Crystal; Space group; Functional; Result
monoclinic InAuZn2Te4; #7; ML-r2SCAN+rVV10; predicted band-gap energy 0.7 eV
dolomite-type CaSnB2O6(0001) slab; -; ML-r2SCAN+rVV10; E_vac − E_VBM 4.7 eV